Estimated by a model fitted to DFT

formula  method  remark  work of separation [J/m²]
cubic YPtSb(100) on a monoclinic TaON(11-1) substrate  surrogate r2SCAN+rVV10  -  1.29
Pm-3m PrHg(110) on P4/mbm Nb3Si2(100)  surrogate r2SCAN+rVV10  -  2.54
hexagonal Ru(10-11) on an orthorhombic Cr3C(001) substrate  surrogate r2SCAN+rVV10  -  6.14
cubic LaNi2(111) on a cubic ThGe(100) substrate  surrogate r2SCAN+rVV10  -  1.9
cubic ZrRh3(100) on a tetragonal Hf3Ge(100) substrate  surrogate r2SCAN+rVV10  -  5.29
cubic LuRh2(111) on a tetragonal V5Si3(110) substrate  surrogate r2SCAN+rVV10  -  5.06
P63/mmc VP(10-10) on Pmn21 AgCd2GaS4(100)  surrogate r2SCAN+rVV10  this method failed a lab check: work of separation  0.78
R-3m RbSmS2(10-14) on R-3m RbTmS2(10-14)  surrogate r2SCAN+rVV10  -  0.99
cubic YNi2(100) on a monoclinic Nb2Se3(10-1) substrate  surrogate r2SCAN+rVV10  -  1.77
tetragonal ZnP2(001) on a cubic SrF2(111) substrate  surrogate r2SCAN+rVV10  -  0.37
orthorhombic Ti2Se(010) on a cubic Mo(110) substrate  surrogate r2SCAN+rVV10  -  3.85
cubic RbAu(110) on a rhombohedral Sr2NBr(10-14) substrate  surrogate r2SCAN+rVV10  -  0.49
hexagonal Cr2AlC(0001) on a cubic Al(100) substrate  surrogate r2SCAN+rVV10  -  4.5
Cmcm AgCuS(010) on F-43m ZnSe(110)  surrogate r2SCAN+rVV10  -  0.52
Li(110)/Ta-terminated ε-TaN-structured TaN(0001)  surrogate r2SCAN+rVV10  this method has passed no lab check, and failed one on pairs that react  2.91
orthorhombic Cr3C2(100) on a tetragonal FePt(100) substrate  surrogate r2SCAN+rVV10  -  5.83
cubic TaIr3(100) on a hexagonal TaB2(10-12) substrate  surrogate r2SCAN+rVV10  -  5.17
I4/mmm ZrH2(112) on P63/m Nb3S4(10-10)  surrogate r2SCAN+rVV10  -  2.56
orthorhombic Ni2Si(100) on a rhombohedral RbDyO2(10-14) substrate  surrogate r2SCAN+rVV10  this method failed a lab check: work of separation  1.61
Fddd TiGe2(010) on P6/mmm YGa2(0001)  surrogate r2SCAN+rVV10  -  2.62
cubic Mo(110) on an orthorhombic Ti3B4(001) substrate  surrogate r2SCAN+rVV10  -  3.87
Pm-3m CuAu3(111) on R-3c Cr2O3(0001)  surrogate r2SCAN+rVV10  this method failed a lab check: work of separation  1.44
cubic Ni(110) on a cubic CeO2(110) substrate  surrogate r2SCAN+rVV10  this method failed a lab check: work of separation  1.74
hexagonal NbGe2(10-10) on an orthorhombic HfGeTe4(010) substrate  surrogate r2SCAN+rVV10  this method failed a lab check: work of separation  0.92